Machine-learning estimates, not calculations

Q: What does estimated r2SCAN+rVV10 give for PrH<sub>2</sub>(111) deposited on TaB(001)?
A: The work of separation is 2.4 J/m².

Q: What does estimated r2SCAN+rVV10 give for V(100) deposited on Na(110)?
A: The work of separation is 1 J/m².

Q: What does estimated r2SCAN+rVV10 give for Cs(110) deposited on TbMg(100)?
A: The work of separation is 0.6 J/m².

Task: estimate the estimated r2SCAN+rVV10 result for HfC(100) deposited on LiZnN(110) (remark: this method failed a lab check: work of separation).
Answer: work of separation 2.5 J/m²